Surrogate-model predictions

The Be(Al)–Ta(Al) pair in AlN was studied in ML-predicted HSE06, where its Eb ((Be(Al)-Ta(Al))[+1] from Be(Al)[−1] + Ta(Al)[+2], energy cost of separating the pair) equals 1.23 eV.
The P(Ga)–Se(O) pair in monoclinic Ga₂O₃ was studied in estimated HSE06 (remark: shallow levels aren't counted), where its charge-state transition level (+2/0) under the CBM equals 0.68 eV.
The C(In)–S(O) pair in bixbyite In₂O₃ (Ia3̄) was studied in ML-estimated HSE06, where its Eb ((C(In)-S(O))[+1] from C(In)[+1] + S(O)[0], energy cost of separating the pair) equals 1.6 eV.
Within ML-predicted HSE06, the Ag(Ge)–Kᵢ pair in Ge is found to have an Eb (Fermi level at the valence band maximum, energy cost of separating the pair) of 0.43 eV.
The Cu(C)–Nᵢ pair in diamond (C) was studied in estimated HSE06, where its Eb ((Cu(C)-Nᵢ)[−1] from Cu(C)[−1] + Nᵢ[0], energy cost of separating the pair) equals 3.24 eV.
Ti migration by the vacancy mechanism in BAs (F-43m) (zinc-blende, on B's site, paired with a vacancy of B, charge +2) was studied in ML-predicted r2SCAN, where its migration barrier equals 3.98 eV.
The Se(O)–W(Hf) pair in orthorhombic HfO₂ (Pca2₁) was studied in ML-HSE06, where its Eb ((Se(O)-W(Hf))[+6] from Se(O)[+4] + W(Hf)[+2], energy cost of separating the pair) equals -0.89 eV.
The Zn(Ge)–Fᵢ pair in zinc-blende SiGe (ordered arrangement of the alloy atoms) was studied in ML-HSE06, where its Eb (neutral defects, energy cost of separating the pair) equals 1.83 eV.
Within estimated HSE06, the La(Ti)–Crᵢ pair in anatase TiO₂ (I4₁/amd) is found to have an Eb ((La(Ti)-Crᵢ)[0] from La(Ti)[−1] + Crᵢ[+1], energy cost of separating the pair) of 0.25 eV.
Within ML-predicted HSE06, the O(N)–Ti(Ga) pair in GaN (remark: shallow levels aren't counted) is found to have a charge-state transition level (+2/+1) referenced to the VBM of 2.03 eV.
Nb interstitial migration in ordered zinc-blende InGaAs₂ (1+ charge state) was studied in ML-HSE06, where its migration barrier equals 0.97 eV.
Within ML-HSE06, P on C's site next to interstitial vanadium (V, which isn't a vacancy) in 4H-SiC (P63mc) (remark: shallow levels aren't counted) is found to have a charge-state transition level (+2/+1) referenced to the VBM of 1.85 eV.
Ti migration by the interstitial mechanism in BeO (P63mc) (wurtzite, charge +2) was studied in estimated r2SCAN, where its migration barrier equals 1.37 eV.
Within surrogate HSE06, Zr on Sn's site next to interstitial Ni in rutile SnO2 (P42/mnm) (remark: shallow levels aren't counted) is found to have a charge-state transition level (+2/+1) referenced to the VBM of 1.95 eV.
The As(O)–Mg(O) pair in MgO was studied in ML-estimated HSE06 (remark: shallow levels aren't counted), where its charge-state transition level (+1/−1) referenced to the VBM equals 4.42 eV.
Within ML-HSE06, the Ga(Mo)–Zn(Mo) pair in 2H-MoS₂ is found to have an Eb ((Ga(Mo)-Zn(Mo))[−2] from Ga(Mo)[−1] + Zn(Mo)[−1], energy cost of separating the pair) of 0.32 eV.
Within ML-HSE06, migration of the In(Zn)–V(Zn) pair in ZnO (1- charge state) is found to have a migration barrier of 1.27 eV.
Mg on Ga's site next to Zr on Ga's site in zinc-blende GaAs (F-43m) was studied in ML-estimated HSE06, where its Eb ((Mg(Ga)-Zr(Ga))[0] from Mg(Ga)[−1] + Zr(Ga)[+1], energy cost of separating the pair) equals 0.3 eV.
Within estimated HSE06, the B(Si)–Naᵢ pair in β-Si₃N₄ (P6₃/m) is found to have an Eb ((B(Si)-Naᵢ)[+1] from B(Si)[0] + Naᵢ[+1], energy cost of separating the pair) of 0.5 eV.
The P(Si)–Liᵢ pair in quartz (SiO₂) (P3₂21) was studied in ML-predicted HSE06, where its Eb ((P(Si)-Liᵢ)[−2] from P(Si)[−1] + Liᵢ[−1], energy cost of separating the pair) equals 0.44 eV.
Within ML-estimated HSE06, Nb on Zr's site next to Nb on Zr's site in monoclinic ZrO2 (P21/c) is found to have an Eb (neutral defects, energy cost of separating the pair) of 0.12 eV.
The As(Hf)–C(O) pair in monoclinic HfZrO₄ (Pc) (ordered arrangement of the alloy atoms) was studied in ML-predicted HSE06, where its Eb (Fermi level at the host's own trapped hole's level, energy cost of separating the pair) equals 0.28 eV.
Within ML-predicted HSE06, the Kᵢ–Liᵢ pair in sinoite (Si₂N₂O) (remark: shallow levels aren't counted) is found to have a charge-state transition level (+2/0) referenced to the VBM of 3.96 eV.
Within surrogate HSE06, the Br(N)–C(B) pair in h-BN is found to have an Eb (Fermi level at the conduction band minimum, energy cost of separating the pair) of 1.94 eV.
Within ML-estimated HSE06, Al on Ge's site next to interstitial F in rutile GeO2 (P42/mnm) is found to have an Eb (Fermi level at the conduction band minimum, energy cost of separating the pair) of -0.18 eV.
A manganese dopant on a cerium site paired with iron at an interstitial site in ceria (CeO$_{2}$) was studied in ML-HSE06, where its Eb ((Mn(Ce)-Feᵢ)[0] from Mn(Ce)[−1] + Feᵢ[+1], energy cost of separating the pair) equals 1.66 eV.
Mo on Al's site next to interstitial Cu in α-Al2O3 (R-3c) was studied in ML-predicted HSE06, where its Eb (neutral defects, energy cost of separating the pair) equals 2.82 eV.
The K(W)–Zr(W) pair in 2H-WSe₂ was studied in ML-predicted HSE06, where its Eb (Fermi level at the valence band maximum, energy cost of separating the pair) equals 1.21 eV.
The Fe(Zr)–Y(Zr) pair in tetragonal ZrSiO₄ (I4₁/amd) was studied in surrogate HSE06 (remark: shallow levels aren't counted), where its charge-state transition level (0/−1) under the CBM equals 5.45 eV.
Ni interstitial migration in tetragonal SrTiO₃ (3+ charge state) was studied in ML-predicted r2SCAN, where its migration barrier equals 2.07 eV.
Within ML-estimated HSE06, the Ag(Sn)–N(O) pair in romarchite (SnO) is found to have an Eb ((Ag(Sn)-N(O))[0] from Ag(Sn)[+1] + N(O)[−1], energy cost of separating the pair) of 0.67 eV.
Migration of the H(Cu)–V(Cu) pair in Cu was studied in ML-estimated r2SCAN, where its migration barrier equals 0.53 eV.